# Surrogate-model predictions for known or invented materials

Calculations on SmPtGe [Pnma, #62] with ML-r2SCAN yield a resistivity ρ at 300 K of 46.3 μΩ-cm.

Calculations on Nb2MoO6 [P21/c] with ML-r²SCAN+rVV10 yield a bulk modulus B of 208 GPa.

Calculations on RuO₂(101) on top of Co₂FeSi(100), fit 3 with ML-r²SCAN+rVV10 (remark: this method failed a lab check) yield a W_sep of 3.83 J m-2.

With ML-r2SCAN, we obtain for LaZrZn₄Si₄ [P4/mmm, #123] a bulk modulus B of 99 GPa.

With ML-r2SCAN, we obtain for a stack with a mixed oxide of aluminum (50%) and phosphorus (50%) between amorphous SiO₂ and amorphous HfO₂ (remark: a learned potential made the glass; this method failed a lab check; the HfO2 is largely crystalline) a ΔV_T of -0.103 V.

With ML-r2SCAN, we obtain for CdS(0001) covered by LaGa₂ an energy per unit interface area of -1.22 J m-2.

Calculations on interstitial As in Ga2SbAs [P-4m2] with ML-HSE06 (remark: further charges may be stable) yield a charge-state transition level (-/0) referenced to the VBM of 0.37 eV.

Calculations on AsPS2O10 [P-1] with ML-r2SCAN yield a bulk modulus B of 22.0 GPa.